At the ML-r2SCAN+rVV10 level, a-Al0.52Ge0.24Hf0.24O1.74 (remark: a learned potential made the glass) shows a Young's modulus E of 133 GPa.

According to ML-r2SCAN+rVV10, CsCeHgTe3 (Cmcm, orthorhombic) has a heat of formation of -1.21 eV atom⁻¹.

According to ML-r2SCAN+rVV10, Ba3Ca4Au4(105) (Immm, orthorhombic) has a specific surface energy of 0.60 J/m^2.

At the ML-r2SCAN+rVV10 level, a neutral oxygen monovacancy in LiC2O4·2H2O (P2_1/c, monoclinic) (μ_O at the O-rich limit) shows a formation energy of 2.49 eV.

At the ML-DFT-r2SCAN level, a neutral gallium monovacancy in Sr2Cu6Ga3 (R-3c, rhombohedral) (μ_Ga at the Ga-rich limit) shows a formation energy of 1.72 eV.

At the ML-r2SCAN+rVV10 level, the (0001) surface of Sr4Ca3Cd4Sb4O5 (R-3m) shows a specific surface energy of 0.72 J/m^2.

According to ML-DFT-r2SCAN, CaNi2O6 (R3, rhombohedral) (calculated at 300 K) has a κL (isotopically pure) of 10.0 W m-1 K-1.

According to ML-DFT-r2SCAN, CaMo on amorphous HfO2 (remark: a learned potential made the glass) has an unrelaxed interfacial separation energy per unit area of 2.78 J/m^2.

At the ML-DFT-r2SCAN level, Sr2CdTeO6 (P63/m) (at 300 K) shows a κL (isotopically pure) of 1.55 W m-1 K-1.

At the ML-PBEsol with spin–orbit coupling level, NpFe4Al8 (I4/mmm, tetragonal) shows an intrinsic resistivity at 300 K of 51 micro-ohm cm.

At the ML-r2SCAN+rVV10 with HSE06 band edges level, the trigonal TiS2(0001)/tetragonal MgH2(100) heterointerface shows a VBO (TiS2 relative to MgH2) of 1.50 eV.

At the ML-r2SCAN+rVV10 level, CuPd(110)/MoN(10−11) (remark: this method failed a lab check) shows an ideal work of separation of 3.16 J/m^2.